Task: estimate the ML-r2SCAN+U result for La₂V₂O₇ (space group Fd3̄m, No. 227).
Answer: mass per unit volume 5.9 g/cc